Machine-learning estimates, not calculations

1. film of hexagonal TaB2(10-11) on rhombohedral NaRhO2(0001): ML-predicted r2SCAN+rVV10 (remark: this method failed a lab check: work of separation) interfacial work of separation 0.86 J/m²
2. film of hexagonal WC(11-20) on trigonal MgI2(0001): ML-predicted r2SCAN+rVV10 (remark: this method failed a lab check: work of separation) interfacial work of separation 0.39 J/m²